The following values are all machine-learning estimates of the named functional's results, rather than calculations or measurements. Some random noise has been added.

Within the ML-estimated HSE06 approximation, the pairing energy (neutral pair from neutral constituents, positive if bound) for interstitial Ta neighboring interstitial W (Ta<sub>i</sub>–W<sub>i</sub>) in C-type scandium oxide takes the value 0.1 eV.
Checked the ML-estimated r²SCAN interface segregation energy (referenced to the dopant inside the semiconductor, negative if the best interface site attracts it) for a single vanadium interstitial at an interface site in the Pb/Si(001) stack (remark: an idealized interface) and got -0.7 eV.
The short answer is that the ML-estimated HSE06 complex binding energy (neutral defects, positive if bound) for a bismuth atom occupying a zirconium lattice site neighboring vanadium at an interstitial site in zirconium orthosilicate (I41/amd) is about 3.0 eV.
Here the impurity-modified work of separation for Cr(110) bonded to TaN-terminated ε-TaN-structured TaN(11-21) with 0.67 ML of O in between (remark: not checked against measurements) is given by ML-estimated r²SCAN as 1.98 J m-2.
